Surrogate-model predictions

{"compound": "Fm-3m Mg2Si(110) on F-43m GaP(110)", "method": "ML-estimated r2SCAN+rVV10", "interface separation energy [J/m²]": 1.2}